Estimates for ideal, clean interfaces

ML-predicted r²SCAN+rVV10 predicts that a film of TaB2(10-12) (P6/mmm) on TiO(20-1) (C2/m) has an interface separation energy of 3.2 J m⁻².